Estimates, from a fitted model

# ML-estimated total thermal conductivity [W m⁻¹ K⁻¹]; ML-estimated mean atomic volume [Å³ per atom]; ML-estimated indentation hardness [gigapascals]; ML-estimated polycrystalline bulk modulus [GPa]
TbRb4Br7 (terbium rubidium bromide) | 0.59 39.4 0.338 13.3
Ba2 Hf1 S13 Sc2 Y4 | 1.13 23.4 3.42 70
F4 Se1 | 1.28 15.68 1.07 10.8
LuMo6Se8 | 1.42 20.2 3.76 73
Cl1 Nd1 S3 Se1 | 1.15 25.1 1.60 28.8
Cu3NbS2.3Se1.7 | 2.84 21.1 3.44 42.8
ZnGeP0.05As1.95 | 7.2 22.4 6.8 70
HfPt4As2 | 4.57 16.43 4.09 188
Ge1 S3 Tl2 (Cc) | 0.54 26.7 0.68 20.5
Ti2IrO6 (titanium iridium oxide) | 6.8 10.56 11.8 232
RbAg1.88Na0.12I3 (rubidium silver sodium iodide) (Pnma) | 0.170 37.1 0.400 13.6
AgSe (silver selenide) (I4/mcm) | 1.26 22.7 0.54 40.4
As1 Mn3 O4 | 2.82 12.68 4.96 102
Mg2Ge0.16Si0.84 | 4.27 21.4 5.3 55
B3 Ba4 Ho1 O10 | 1.54 15.11 5.0 76
Ga2Rh4O9 (gallium rhodium oxide) | 10.1 10.63 12.3 222